CsEuUTl2Br10 (P2/m) by ML-r²SCAN+rVV10 => energy offset ΔE to the next same-spin valence band 0.014 eV